Surrogate-model predictions

crystal & system & theory & association energy (energy cost of separating the pair) for neutral defects [eV] \\
\hline
m-HfO2 & (Be_Hf–In_Hf) defect complex & ML-estimated DFT-HSE06 & 1.25 \\